ML-r²SCAN+rVV10 predicts that amorphous SiO2–B2O3–BaO (52.3 mol% SiO2, 16.3 mol% B2O3, 31.4 mol% BaO) (remark: a learned potential made the glass) has an energy of formation from the elements of -2.99 eV/atom.